Rough figures, taken from calculations and perturbed at random.

The interfacial segregation energy relative to bulk GaAs obtained with approximate hybrid DFT (HSE06) for interstitial H at the AlAs/GaAs(001) interface (at a coverage of 1.56 × 10¹⁴ atoms cm⁻²) (remark: a nearly equal site gives another shift) is -0.17 eV.
For Be on Ga's site next to Be on Ga's site in zinc-blende GaSb (F-43m), we find the approximate hybrid DFT (HSE06) complex binding energy for neutral defects (> 0 is attractive) to be 0.03 eV.
Note that the approximate dielectric-dependent hybrid + spin-orbit coupling valence-band offset (β-In0.25Ga1.75O3 minus β-In0.5Ga1.5O3) for a β-(InxGa1−x)2O3 (x = 0.125)/β-(InxGa1−x)2O3 (x = 0.25) heterostructure grown on β-In0.5Ga1.5O3(−201) (remark: this method failed a lab check: barrier for holes) is -0.1 eV.
Question: For interstitial N next to interstitial N in wurtzite GaN (P63mc), what is the complex binding energy for neutral defects (> 0 is attractive) in approximate hybrid DFT (HSE06)? Answer: 2.06 eV.
Q: What is the approximate DFT (r2SCAN) complex binding energy for (O_S–v_S)′ from O_S^× + v_S′ (> 0 is attractive) for O replacing S adjacent to a missing S atom in 2H-MoS2? A: about 0.3 eV.
At the approximate hybrid DFT (HSE06) level, the segregation energy relative to bulk silicon for Pb_Ge or Pb_Si at the Si0.75Ge0.25/Si(001) interface (at a coverage of 1.69 × 10¹⁴ atoms cm⁻²) (remark: the alloy is an ordered stand-in) is -0.04 eV.
Turning to Nb replacing Hf adjacent to Sr replacing Hf in monoclinic HfO2 (P21/c, no. 14), the approximate hybrid DFT (HSE06) metastable (-1/0) defect level above the top of the valence band amounts to about 0.97 eV.
Approximate DFT (r2SCAN) predicts the lowest energy found at a separation of 5.68 Å relative to the nearest-neighbor pair (charge state +2) for O on As's site next to O on As's site in zinc-blende AlAs (F-43m) to be 0.32 eV.
The approximate DFT (r2SCAN) prediction for the energy on the Ga site in the first atomic layer of In0.5Ga0.5P relative to the main interface site of Mg_Ga or Mg_In at the In0.5Ga0.5P/GaAs(001) interface (at a coverage of 1.56 × 10¹⁴ atoms cm⁻²) is 0.04 eV.
